# Output of a DFT surrogate for known or invented materials (not first-principles results)

compound, symmetry, theory, filled surface states above valence top [eV]
ordered In0.2Al0.8Sb0.8As0.2 (10-14), R3m, ML-r²SCAN+rVV10, 0.181